Formula	Space group	Case	Functional	Remark	Result
PdAl₃Sb₂	P4̄3m, #215	-	ML-r2SCAN	-	predicted band gap 0.00 eV
Sn₅S₆	P1̄, #2	-	ML-r2SCAN	-	shear modulus 13.9 GPa
silver thioarsenate (Ag₃AsS₄)	Pmn2₁, #31	point defect v_Ag	ML-r2SCAN with HSE06 band edges	further charges may be stable	transition level above valence band (0/-1) 0.11 eV
Sn₂Pd₄Ca₃	C2/m, #12	-	ML-r2SCAN	-	plasma frequency 4.22 eV
ScTeCl	Pmmn, #59	-	ML-r2SCAN	-	predicted band gap 0.85 eV
melt-quenched amorphous hafnium calcium oxide (Hf₀.₅₄Ca₀.₄₆O₁.₅₄)	-	-	ML-r2SCAN+rVV10	a learned potential made the glass	Young's modulus 105 GPa
V₃Cr₂S₆	R3̄, #148	-	ML-r2SCAN	-	bulk modulus 80 GPa
CdSr₂TeSe₂	Immm, #71	-	ML-r2SCAN	-	bulk modulus 38.4 GPa
Zn₃HgSe₄	P4̄3m, #215	-	ML-DD-r2SCANH with spin-orbit coupling	-	predicted band gap 1.76 eV
melt-quenched amorphous Al-Te-Zn-Sb (35 at.% Te, 17 at.% Zn and 11 at.% Sb, balance Al)	-	-	ML-r2SCAN with HSE06's shift	a learned potential made the glass; this method failed a lab check	predicted Tauc gap 1.40 eV
CaGe	Pbcm, #57	-	ML-r2SCAN	-	plasma frequency 2.15 eV
monolayer PtS2 on Pd(100)	-	-	ML-r2SCAN+rVV10 with HSE06 band edges	this method failed a lab check	electron barrier 1.23 eV
In(101) on Mo2B(101) (CuAl2 structure)	-	-	ML-r2SCAN+rVV10	this method failed a lab check	work of separation 2.83 J/m²
CuPd(110) on BeAl2O4(100) (olivine structure)	-	-	ML-r2SCAN+rVV10	this method failed a lab check	work of separation 1.68 J/m²
CaSn2F6	C2/c	-	ML-r2SCAN+U	-	bulk modulus 24.7 GPa
SnGeTe₂	R3m, #160	point defect Hf_Ge, growth conditions most conducive to defect formation	ML-r2SCAN+rVV10 with HSE06 band edges	further charges may be stable	formation energy with Fermi level in mid gap 1.58 eV